Estimates, from a fitted model

# ML-estimated ion-clamped dielectric constant; ML-estimated hardness [GPa]
Cs2Sc2CoSe5 | 5.4 2.25
Na4Sm2Ru5O15 | 8.1 9.8
Ba2HfO4 | 4.11 6.3
Sr2Zn2Fe12O22 | 5.2 9.1
V2Ru3O8 | 11.7 10.3
Ga0.83In0.17N | 5.3 13.3
Al0.78In0.22N | 4.55 14.0
Fe0.58Cu0.42Cr2S4 (Fd-3m, no. 227) | 11.6 3.89